This document contains no calculations or measurements, only machine-learned estimates of what each named method would give. Some random noise has been added.

In the case of the Zn(0001)/β-gallia-type Ga2O3(100) interface after the addition of 0.61 ML of O (remark: not checked against measurements), the separation energy per unit area (after relaxation, impurity kept on the side that minimizes the energy) from surrogate r2SCAN is 0.9 J/m².
In surrogate r2SCAN+rVV10, the relaxed work of separation associated with the Ag(111)/MoB2(01-12) (rhombohedral MoB2 structure) junction incorporating F at an areal density of 5.8 nm^-2 (remark: this method has passed no lab check, and failed one on pairs that react) is 0.8 J/m².
The surrogate r2SCAN relaxed adhesion energy (work per area to split the interface, minimized over which surface keeps the impurity) for Cd(0001)/B-ended Ta2B(001) (CuAl2 structure) with 0.15 ML of F between film and substrate (remark: not checked against measurements) is about 1.2 J/m2.
Q: What is the surrogate r2SCAN+rVV10 work of separation after relaxation for the Mo(110)/ε-TaN-type TaN(11-20) interface after the addition of B at an areal density of 2.6 nm^-2 (remark: this method has passed no lab check, and failed one on pairs that react)? A: about 2.9 J/m2.
For the interface between Cu(111) and ZrO2-ended BaZrO3(001) (cubic perovskite structure) containing F at 0.55 monolayer coverage (remark: this method failed a lab check: a work of adhesion's change between two substrates), the relaxed work of adhesion expected from surrogate r2SCAN+rVV10 is about 1.2 J/m².
If you need the relaxed separation work for TaB(111) (CrB structure) coated with Zn(0001), with a sheet density of 1.2e15 B atoms per cm² at the boundary (remark: this method has passed no lab check, and failed one on pairs that react), surrogate r2SCAN+rVV10 gives 1.7 J/m2.
Note on a film of Pb(001) on WSi2(110) (molybdenum disilicide structure) with 4.2e14 C atoms per square centimetre at the interface (remark: not checked against measurements): relaxed work of separation (cost per unit area of detaching the film, with the impurity on the more favourable face) with surrogate r2SCAN is about 1.1 J/m2.
In surrogate r2SCAN, the impurity-modified work of separation associated with a layer of In(101) on a substrate of LiF(001) (rock salt structure) with F at an areal density of 9.0 nm^-2 sandwiched between them (remark: not checked against measurements) is about 0.2 J/m².
The entry for the Ni(111)-on-X2 oxyorthosilicate-type Y2SiO5(-111) interface carrying an amount of Mg equivalent to 0.50 ML (remark: this method failed a lab check: a work of adhesion's change between two substrates) records the surrogate r2SCAN+rVV10 film-substrate work of separation (including relaxation, with the impurity remaining on the surface where it is more stable) as 1.5 J/m².
For a system consisting of the Cu(001)/VSi-ended V3Si(001) (A15 structure) interface with B at 1/3 monolayer coverage (remark: this method has passed no lab check, and failed one on pairs that react), the surrogate r2SCAN+rVV10 relaxed work of separation is 4.2 J/m².
Note on Ta-ended TaN(10-12) (tungsten carbide structure) covered first with Zr at a coverage of 1/4 ML and then with W(110) (remark: this method has passed no lab check, and failed one on pairs that react): work of adhesion (energy per area to part the interface into relaxed surfaces, leaving the impurity where the energy is lower) with surrogate r2SCAN+rVV10 is about 4.68 J/m2.
According to surrogate r2SCAN, the work of separation after relaxation for Ta(110) in contact with HfO2(001) (baddeleyite structure) across an interface containing 1.0e15 atoms/cm² of F (remark: not checked against measurements) equals 1.1 J/m2.
Modelling lithium metasilicate-type Li2SiO3(100) covered first with 14.1 atoms of Zr per square nanometre and then with Ir(001) (remark: this method failed a lab check: a work of adhesion's change between two substrates) with surrogate r2SCAN+rVV10, one finds that the relaxed separation energy per unit area is 1.16 J/m2.
The surrogate r2SCAN relaxed work of separation (impurity left on the energetically preferred surface) for the Pt(001)/rutile-type IrO2(100) interface after the addition of Ti at a dose of 9.4e14 cm^-2 (remark: not checked against measurements) is about 1.6 J/m².
Surrogate r2SCAN | the Ag(111)/rutile-type IrO2(100) interface with S at 11.3 atoms per nm² (remark: not checked against measurements) | work of adhesion (energy per area to part the interface into relaxed surfaces, leaving the impurity where the energy is lower) | 0.7 J/m2
Modelling rhombohedral trifluoride-type AlF3(01-12) covered first with P at a dose of 8.3e14 cm^-2 and then with Au(001) (remark: this method failed a lab check: a work of adhesion's change between two substrates) with surrogate r2SCAN+rVV10, one finds that the relaxed separation energy per unit area is 0.5 J/m².
The surrogate r2SCAN value of the relaxed work of separation (cost per unit area of detaching the film, with the impurity on the more favourable face) for Mo(110) on CaO(110) (rock salt structure) with 6.2 atoms of F per square nanometre trapped beneath the film (remark: not checked against measurements) is 1.42 J/m².
